Surrogate-model predictions

film of NaCl-type NdS(100) on cubic CsBr(100) / ML-estimated r²SCAN+rVV10 (remark: this method failed a lab check: work of separation) / work of separation W_sep: 0.26 J m⁻²
film of tetragonal NbPd3(112) on orthorhombic LaGaO3(110) / ML-estimated r²SCAN+rVV10 (remark: this method failed a lab check: work of separation) / work of separation W_sep: 2.02 J m⁻²
P-6m2 TaN(11-20) on P42/mcm AgTaF6(001) / ML-estimated r²SCAN+rVV10 (remark: this method failed a lab check: work of separation) / work of separation W_sep: 1.56 J m⁻²
film of tetragonal NbAs(001) on hexagonal Hf3Al3C5(0001) / ML-estimated r²SCAN+rVV10 / work of separation W_sep: 3.42 J m⁻²
film of cubic TiW(100) [bcc (100)] on trigonal Ag2F(10-10) / ML-estimated r²SCAN+rVV10 / work of separation W_sep: 3.45 J m⁻²
film of L10 NbIr(110) on cubic Nb3Ge(110) / ML-estimated r²SCAN+rVV10 / work of separation W_sep: 5.05 J m⁻²
film of orthorhombic BaPbO3(121) on cubic GaSb(110) / ML-estimated r²SCAN+rVV10 / work of separation W_sep: 1.97 J m⁻²
film of rhombohedral BiFeO3(11-20) on orthorhombic P(010) / ML-estimated r²SCAN+rVV10 / work of separation W_sep: 0.38 J m⁻²
film of C49 ZrSi2(010) on cubic LaRu2(110) / ML-estimated r²SCAN+rVV10 / work of separation W_sep: 4.79 J m⁻²
Pm-3n Mo3Si(100) on P2/c ScNbO4(110) / ML-estimated r²SCAN+rVV10 (remark: this method failed a lab check: work of separation) / work of separation W_sep: 1.94 J m⁻²
film of cubic SrHg(110) on monoclinic BaTi2O5(001) / ML-estimated r²SCAN+rVV10 (remark: this method failed a lab check: work of separation) / work of separation W_sep: 0.98 J m⁻²
film of cubic YMg(111) on tetragonal Zr2Ni(110) / ML-estimated r²SCAN+rVV10 / work of separation W_sep: 3.17 J m⁻²